Estimated by a model fitted to DFT

| compound | method | remark | result |
|---|---|---|---|
| Nb$_3$Si (110)/Ti (0001) | ML-r2SCAN+rVV10 | - | work of interfacial separation 4.4 J/m^2 |
| ZrO2-terminated BaZrO$_3$ (001)/Mo (110) interface | ML-r2SCAN+rVV10 | this method failed a lab check: a work of adhesion's change between two substrates | work of separation (WoS) 1.4 J/m^2 |
| hexagonal C (0001)/CsCuO (110) | ML-r2SCAN+rVV10 | this method failed a lab check: work of separation | work of interfacial separation 0.3 J/m^2 |
| AuBr (001)/Sr$_4$P$_2$O (001) | ML-r2SCAN+rVV10 | - | work of interfacial separation 0.4 J/m^2 |
| HfC (100)/Sb$_2$Se$_3$ (100) | ML-r2SCAN+rVV10 | this method failed a lab check: work of separation | work of interfacial separation 0.6 J/m^2 |
| BaGeO$_3$ (001)/SrAgP (10$\bar{1}$2) | ML-r2SCAN+rVV10 | - | work of interfacial separation 1.1 J/m^2 |
| Li$_2$Se (110)/AgAlSe$_2$ (101) | ML-r2SCAN+rVV10 | - | work of interfacial separation 0.5 J/m^2 |
| TiSi (110)/Gd$_2$BiO$_2$ (101) | ML-r2SCAN+rVV10 | - | work of interfacial separation 1.6 J/m^2 |
| In (110)/PdGa (110) | ML-r2SCAN+rVV10 | - | work of interfacial separation 2.3 J/m^2 |
| V$_5$Si$_3$ (110)/ZnSe (110) | ML-r2SCAN+rVV10 | this method failed a lab check: work of separation | work of interfacial separation 2.1 J/m^2 |
| Pd$_2$Ge (10$\bar{1}$0)/MoGe$_2$ (101) | ML-r2SCAN+rVV10 | - | work of interfacial separation 2.9 J/m^2 |
| Co$_2$MnAl (110)/ScPdSb (110) | ML-r2SCAN+rVV10 | this method failed a lab check: work of separation | work of interfacial separation 2.7 J/m^2 |
| Sn (100)/Ba$_2$ZnO$_3$ (010) | ML-r2SCAN+rVV10 | this method failed a lab check: work of separation | work of interfacial separation 0.5 J/m^2 |
| ZrSi$_2$ (021)/hexagonal Co (0001) | ML-r2SCAN+rVV10 | - | work of interfacial separation 3.5 J/m^2 |
| PtSn$_2$ (110)/InGaP$_2$ (112) [zincblende (110)] | ML-r2SCAN+rVV10 | this method failed a lab check: work of separation | work of interfacial separation 0.9 J/m^2 |
| Pt$_2$Ge (11$\bar{2}$1)/AlTi$_4$N$_3$ (0001) | ML-r2SCAN+rVV10 | - | work of interfacial separation 5 J/m^2 |